Approximate values: calculated results with some random noise added.

As for an AgNbO3/BaTiO3 heterostructure, (001) orientation, at the in-plane lattice constant of GdScO3 (remark: this method failed a lab check: barrier for electrons), the barrier height for electrons going from AgNbO3 to BaTiO3 with approximate dielectric-dependent hybrid with spin–orbit coupling comes out at 0.3 eV.
Here the barrier height for holes going from KInTe2 to Ge2Sb2Te5 for a KInTe2(100)/Ge2Sb2Te5(0001) heterostructure is given by approximate r2SCAN+rVV10 with HSE06 band edges as about -1.17 eV.
The approximate r2SCAN+rVV10 with HSE06 band edges barrier height for electrons going from Mo0.5W0.5Se2 to PtSTe for monolayer PtSTe stacked on monolayer Mo0.5W0.5Se2 is about -0.08 eV.
Here the (+1/+2) level relative to the valence band maximum for C-site F adjacent to Si-site Sc (F(C)–Sc(Si)) in 4H-SiC is given by approximate r²SCAN as about 0.64 eV.
Q: What is the approximate HSE binding energy for neutral pair from neutral constituents (positive means attraction) for Mg-site Li adjacent to Mg-site Li (Li(Mg)–Li(Mg)) in rock salt MgO? A: 0.89 eV.
Entry for the Si/Si0.75Ge0.25(001) heterojunction with Cl incorporated interstitially at the interface (1.66 × 10¹⁴ atoms per square centimeter) (remark: the alloy is an ordered stand-in): approximate r²SCAN solute segregation energy ΔE_seg referenced to a bulk-like site in Si = about 0.0 eV.
For the highest transition state energy for dopant hopping for F migration by the vacancy mechanism in Sc2O3 (Ia-3, bixbyite, on O's site, paired with a vacancy of O, charge +1) (remark: At the highest saddle the closed shell isn't the lowest electronic state), the approximate r²SCAN value is 2.10 eV.
Estimated (-3/-2) level relative to the valence band maximum for Y-site Zr adjacent to an O vacancy (Zr(Y)–V(O)) in C-type Y2O3 (remark: at or just beyond a band edge in HSE06) (approximate HSE): 6.20 eV.
The short answer is that the approximate HSE binding energy for neutral pair from neutral constituents (positive means attraction) for Pt on Si's site next to interstitial C in diamond cubic Si (Fd-3m) (remark: Pt_Si–C_i(0) can rearrange into a lower defect; the host may rearrange around Pt_Si–C_i(0); Pt_Si–C_i can rearrange into a lower defect) is 1.9 eV.
Estimated highest transition state energy for dopant hopping for vacancy-assisted diffusion of substitutional N on O sites in bixbyite In2O3 (q=+1) (approximate HSE): 1.10 eV.
Density functional theory with approximate r²SCAN puts the (0/+1) level relative to the valence band maximum for In at a substitutional site adjacent to a Fe interstitial defect (In(Si)–Fe(i)) in diamond cubic Si at 0.22 eV.
For a system consisting of silicon contacted by amorphous Ti0.33Si0.67 (sample 1) with P in place of Si at site 1 of plane 5 (4 neighboring Si atoms), the approximate r2SCAN (VASP, unrelaxed, k points: 4) n-SBH change is about -1.1 eV.
